ML estimates (not simulated directly).

rhombohedral CuBi₂CO₆ in R3 by ML-r2SCAN shifted to the HSE06 gap -> predicted onset energy in excess of the band gap E_g 0.106 eV
V4N in R-3m by ML-r2SCAN -> ε″ (interband, 1.25 eV) 36.7